| Crystal | Space group | Case | Method | Remark | Result |
|---|---|---|---|---|---|
| a-Pb–Si–Ti–O (23 at.% Pb, 11.5 at.% Si, 6.6 at.% Ti and 59 at.% O) | - | - | ML-r²SCAN | a learned potential made the glass | static relative permittivity 17 |
| monoclinic BeCu₄HgGe₂S₈ | P2₁ | Cu/Hg site exchange, charge: 0 | ML-r2SCAN+rVV10 | - | E_f (close antisite pair) 0.2 eV |
| rhombohedral ordered MgBr₀.₅Cl₁.₅ | R-3m | point defect Se_Br | ML-HSE06 | further charges may be stable | transition level ε(1−/0) measured from the VBM 2.6 eV |
| a-Sn₂₀.₅Ga₁₀.₁In₅.₄O₆₄.₁ | - | - | ML-r2SCAN with HSE06's shift | a learned potential made the glass; this method failed a lab check | predicted optical band gap Eg from the Tauc plot 2.3 eV |